{"formula": "Zr₉ScGa₂P₅N₂", "sg": "C2/m", "xc": "ML-DFT-r2SCAN", "absorption of a small sphere in water (700 to 1350 nm) [μm²/μm³]": 5.4}
{"formula": "Li3La5Ga2FePt", "sg": "F-43m", "xc": "ML-DFT-r2SCAN", "interband ε2 (1.5 eV)": 24}
{"formula": "CaMgGa₂Al₂", "sg": "P3̄m1", "xc": "ML-DFT-r2SCAN", "states at Fermi level [per eV per atom]": 0.37}
{"formula": "Li₃InBr₃F₃", "sg": "C2/c", "xc": "ML-r2SCAN+rVV10", "distance to the next conduction band [eV]": 1.0}
{"formula": "N20H8F6O6", "sg": "P-1", "xc": "ML-r2SCAN+rVV10 shifted to the HSE06 gap", "onset of direct absorption at 1 per μm [eV]": 3.6}
{"formula": "LuCa₂InSe₄", "sg": "I4̄", "xc": "ML-DFT-r2SCAN", "Young's modulus [GPa]": 43}
{"formula": "SiO₂–ZrO₂–ZnO glass (62 mol% SiO₂, 20 mol% ZrO₂, 18 mol% ZnO)", "xc": "ML-r2SCAN+rVV10", "remark": "a learned potential made the glass", "mean bond length [Å]": 1.80}
{"formula": "CsKZrO₃", "sg": "C2/c", "xc": "ML-r2SCAN+rVV10 shifted to the HSE06 gap", "onset of direct absorption at 10 per μm [eV]": 6.0}
{"formula": "ZrCo2Al4", "sg": "P21/m", "xc": "ML-DFT-r2SCAN", "cohesive energy [eV/atom]": 4.7}
{"formula": "Pd8AgTe2", "sg": "C2/m", "xc": "ML-DFT-r2SCAN", "interband ε2 (2 eV)": 19}
{"formula": "Y₈Co₃Pd", "sg": "C222", "xc": "ML-DFT-r2SCAN", "volume [Å³ per atom]": 25}
{"formula": "Mg₂WO₅", "sg": "P4̄2₁m", "xc": "ML-DFT-r2SCAN", "largest longitudinal g [mV m/N]": 35}